These calculated values have been blurred a little, so none is exact

When a complex of a N_S substitution and Nb in place of one Mo atom in bulk 2H-MoS2 is calculated with approximate HSE06, the binding energy (positive if they attract) (Fermi level at the conduction band's bottom) is -0.56 eV.